ML estimates for real and hypothetical materials (not simulated directly).

amorphous yttrium-silicon-boron-fluorine (20 at.% Y, 24 at.% Si, 28 at.% B and 28 at.% F, ρ = 2.500 g/cm³) was studied in ML-r²SCAN (remark: a learned potential made the glass), where its ε_s equals 18.0. Within ML-r²SCAN, orthorhombic Zn₁₈NiTi₆Ge₂Se₃₆ (Fmmm) (remark: without LO-TO splitting) is found to have a highest optical phonon frequency at Γ of 327 cm^-1. La4FeCoCu6Ni2Au10 (P-4m2) was studied in ML-r²SCAN, where its estimated band-gap energy equals 0.00 eV. Within ML-DD-r²SCANH with spin-orbit coupling, Zr2TiPdO8 (I-42m) is found to have an estimated band-gap energy of 2.44 eV.